Estimated by a model fitted to DFT

RbHoS2 (0001) [R-3m] grown on lutetium orthovanadate (100) [I41/amd] by estimated r²SCAN+rVV10 => work of separation 0.26 J/m²
lead sulfide (110) [Fm-3m] grown on copper gallium telluride (110) [I-42d] by estimated r²SCAN+rVV10 => work of separation 0.83 J/m²
molybdenum mononitride (10-11) [P63mc] grown on tungsten carbide (10-11) [P-6m2] by estimated r²SCAN+rVV10 => work of separation 6.11 J/m²
titanium diboride (0001) [P6/mmm] grown on molybdenum ditelluride (001) [P21/m] by estimated r²SCAN+rVV10 => work of separation 2.34 J/m²
Cr5B3 (001) [I4/mcm] grown on BiCuS2 (001) [Pnma] by estimated r²SCAN+rVV10 (remark: this method failed a lab check: work of separation) => work of separation 3.63 J/m²
Nb3Au (100) [Pm-3n] grown on potassium lanthanum sulfide (0001) [R-3m] by estimated r²SCAN+rVV10 (remark: this method failed a lab check: work of separation) => work of separation 0.61 J/m²
CaGe2O5 (10-1) [P-1] grown on gallium nitride (11-20) [P63mc] by estimated r²SCAN+rVV10 => work of separation 1.35 J/m²
R-3m NaHF2(01-12) on Pna21 CdP2(110) by estimated r²SCAN+rVV10 => work of separation 0.42 J/m²